Estimated by a model fitted to DFT

ML-predicted r²SCAN+rVV10 gives a Cmcm TiSi2(010)/I41/amd WB(001) stack an ideal work of separation of 4.16 J m⁻².

ML-predicted r²SCAN+rVV10 gives P63/mmc Ti(0001) on P6/mmm YCu5(10-10) an ideal work of separation of 3.58 J m⁻².